Machine-learning estimates, not calculations

According to estimated r2SCAN, the 0 state of diffusing Ti interstitials in SiC (4H) has an energy barrier for diffusion (excluding formation) of 2.66 eV.